Machine-learning estimates, not calculations

{"compound": "β-Si3N4", "system": "Ga-on-Si substitution in the first coordination shell of the Mg_Si substitutional defect", "method": "ML-estimated HSE06", "binding energy with the Fermi level at mid-gap [eV]": -1.4}
{"compound": "monoclinic ZrO2", "system": "1NN complex of an interstitial Cu atom with B substituting for Zr", "method": "ML-HSE06", "energy lowering upon pairing, B_Zr(-1) + Cu_i(+2) → B_Zr–Cu_i(+1) [eV]": 1.9}
{"compound": "monoclinic HfO2", "system": "V_Hf vacancy beside the Hf vacancy", "method": "ML-HSE06", "binding energy with the Fermi level at the conduction band's bottom [eV]": -1.76}
{"compound": "hexagonal GaN", "system": "interstitial Ga next to interstitial Ga", "method": "estimated HSE06", "binding energy of the pair in charge state +5 [eV]": -2.14}
{"compound": "SiC", "space_group": "P63mc", "system": "Cu atom at an interstitial site with charge +2, 4H", "method": "surrogate r2SCAN", "long-range migration barrier [eV]": 1.76}
{"compound": "wurtzite AlN", "space_group": "P63mc", "system": "B_Al-Fe_i pair", "method": "ML-estimated HSE06", "remark": "shallow levels aren't counted", "E_C − ε(+2/+1) [eV]": 3.89}
{"compound": "θ-Al2O3", "space_group": "C2/m", "system": "complex of a F_O substitution and an In_Al substitution", "method": "surrogate HSE06", "remark": "shallow levels aren't counted", "+1/-1 thermodynamic level below the CBM [eV]": 1.2}
{"compound": "zinc-blende ZnTe", "system": "magnesium substituting for zinc beside a F_Te substitution", "method": "ML-HSE06", "complex binding energy for total charge +1 [eV]": 0.53}